1. Be4B6O12Se [I-43m]: ML-r2SCAN meta-GGA electronic permittivity by r2SCAN 3.13
2. CoGa3(111) on top of ScAl3N4(010) [wurtzite (11-20)]: ML-r2SCAN+rVV10 with HSE06 band edges (remark: this method failed a lab check) electron barrier 2.30 eV
3. PtSi(100) on top of Ag2SiS3(001): ML-r2SCAN+rVV10 with HSE06 band edges (remark: this method failed a lab check) electron barrier 1.25 eV
4. Cu2ZnBTe3I [Pmn21]: ML-HSE06 hybrid DFT estimated band gap 1.78 eV
5. K4Ti2NH2OF15 [P1]: ML-DD-r2SCANH with spin-orbit coupling estimated band gap 8.18 eV
6. B4CON2 [I-42m]: ML-r2SCAN meta-GGA hole mass 0.62 m_e
7. RbBF4 [Pnma], beryllium incorporated on the boron sublattice (Be_B): ML-r2SCAN with HSE06 band edges (remark: further charges may be stable) transition level above valence band (0/-1) 4.00 eV
8. junction between InGaP (In fraction 0.25) and AlGaP (Al fraction 0.8125) (substrate: GaAs(001)): ML-HSE06 + SOC (remark: this method failed a lab check) electron barrier from the first layer into the second -0.46 eV